Machine-learning estimates, not calculations

[surrogate HSE06] silicon-I, interstitial vanadium adjacent to substitutional P: binding energy (positive if they attract) (P_Si(+1) + vanadium_i(+1) → P_Si–vanadium_i(+2)) = -0.3 eV
[ML-HSE06] bixbyite In2O3, La on In's site next to W on In's site: neutral binding energy = 0.19 eV
[ML-predicted HSE06] rock-salt MgO, nearest-neighbour pair of one P atom in place of a host O atom and the B-on-Mg substitution: binding energy of the neutral pair = 5.58 eV
[surrogate HSE06] germanium, Fe_i interstitial beside an In_Ge substitution: binding energy (Fermi level at the valence band's top) = 0.47 eV
[estimated HSE06] polar orthorhombic HfO2, interstitial Be next to interstitial Hf: neutral complex dissociation energy = 0.99 eV
[ML-predicted HSE06] α-Al2O3 [R-3c], Fe substituting for Al next to Sr substituting for Al: binding energy (positive if they attract) (Fe_Al(+1) + Sr_Al(+1) → Fe_Al–Sr_Al(+2)) = 0.5 eV
[ML-estimated r2SCAN] Mo [Im-3m], Mo-site Ca with an adjacent Mo vacancy, bcc: migration energy = 1.61 eV
[ML-predicted HSE06] SiGe, ordered as zinc blende (the real alloy is random), nearest-neighbor pair of a Ta_Ge substitution and Ga substituting for Si: pair binding energy (Ga_Si(-1) + Ta_Ge(+1) → Ga_Si–Ta_Ge(0)) = 0.54 eV
[estimated HSE06] wurtzite AlN [P63mc], Na on Al's site next to Y on Al's site: binding energy with pair and constituents neutral = 0.21 eV
[ML-estimated HSE06] hafnon, HfSiO4, Ni_i interstitial beside indium replacing a silicon atom (remark: shallow levels aren't counted): position of the 0/-1 level above the VBM = 3.98 eV
[estimated HSE06] hexagonal La2O3 [P-3m1], Ga_La-H_i pair (remark: shallow levels aren't counted): CBM-referenced depth of ε(+1/-1) = 1.93 eV
[ML-estimated r2SCAN] wurtzite BeO, Pd interstitial in the +2 charge state: activation energy for migration = 1.52 eV
[surrogate r2SCAN] LaAlO3, mobile interstitial Sb, q = -1, rhombohedral: migration barrier = 0.89 eV
[ML-predicted HSE06] bulk 2H-WS2, one Se atom in place of a host S atom and Y at a site normally held by W side by side: complex binding energy for total charge 0 = 0.12 eV
[ML-estimated HSE06] wurtzite GaN, nearest-neighbour pair of one Ni atom in an interstitial position and the Cd-on-Ga substitution: Fermi-level-dependent binding energy at mid-gap = 0.85 eV
[ML-estimated HSE06] cubic BN, complex of Ga in place of one B atom and a vacant B site: complex binding energy, Ga_B(0) + v_B(-1) → Ga_B–v_B(-1) = 0.91 eV